Surrogate-model predictions

compound; case; theory; result
theta-Al2O3; B on Al's site next to Mg on Al's site; ML-predicted HSE06; pair binding energy for a Fermi level at the valence band's top 0.37 eV
baddeleyite (ZrO2); Al_Zr-Ta_Zr complex; ML-HSE06; pair binding energy for a Fermi level at the host's own trapped hole's level 0 eV
Hf0.5Zr0.5O2 in hafnia's polar orthorhombic form, with Hf and Zr in alternate (001) planes; Ta_Hf-Ti_Hf complex; ML-predicted HSE06; complex binding energy, Ta_Hf(-3) + Ti_Hf(-2) → Ta_Hf–Ti_Hf(-5) -0.62 eV
cuprite Cu2O; aluminum in place of one copper atom paired with a Mg_Cu substitution; estimated HSE06; binding energy (positive if they attract) (Fermi level at mid-gap) -0.03 eV
4H-SiC; Be_Si-N_i pair; ML-HSE06; stabilization energy of the pair in Be_Si(0) + N_i(+1) → Be_Si–N_i(+1) 3.28 eV
rutile GeO2; first-neighbour pair formed by Mn at an interstitial site and one F atom in place of a host O atom; ML-HSE06; binding energy with pair and constituents neutral 0.33 eV
diamond (C); nearest-neighbor pair of oxygen in place of one carbon atom and nitrogen substituting for carbon; estimated HSE06; binding energy in the neutral charge state 3.74 eV
wurtzite AlN; interstitial N next to interstitial Ni; ML-estimated HSE06; energy released by the reaction N_i(0) + Ni_i(+1) → N_i–Ni_i(+1) 1.3 eV
monoclinic HfO2; N on O's site next to Sn on Hf's site; estimated HSE06; binding energy (positive if they attract) (N_O(+3) + Sn_Hf(0) → N_O–Sn_Hf(+3)) 0.59 eV
diamond cubic Si; Mn at an interstitial site next to Zn on the Si sublattice; ML-estimated HSE06; binding energy of the +1 complex 2.03 eV
sphalerite-type CdTe; Be on Cd's site next to Ca on Cd's site; estimated HSE06; association energy for Be_Cd(0) + Ca_Cd(0) → Be_Cd–Ca_Cd(0) 0.14 eV
wurtzite GaN; complex of substitutional tantalum on the gallium sublattice and a Fe_i interstitial; ML-predicted HSE06; binding energy of the pair in charge state +4 -1.62 eV